Machine-learning estimates, not calculations

| Formula | Case | Method | Remark | Transition level below conduction band (+2/+1) [eV] |
|---|---|---|---|---|
| rutile GeO2 | Mg dopant on a Ge site next to a Fe interstitial defect | ML-estimated HSE06 hybrid DFT | shallow levels aren't counted | 3.2 |